Compound, Space group, Theory, Result
hexagonal WSe2 (0001) with a tetragonal HgCdTe2 (100) [zincblende (110)] overlayer, -, ML-r²SCAN+rVV10, interface dipole 0.04 eV
FrH8Rb3Zn2, P-3m1, ML-r2SCAN meta-GGA, electron mass (along c) 0.63 m_e
Sc3Ga9Ni6As, Cm, ML-r²SCAN+rVV10, states at Fermi level 0.364 per eV per atom
InxAl1−xAs (x = 0.875)–MgS1−xSex (x = 0.9375) heterointerface (substrate: InP(110)), -, ML-HSE06 + SOC, predicted first layer's gap 0.63 eV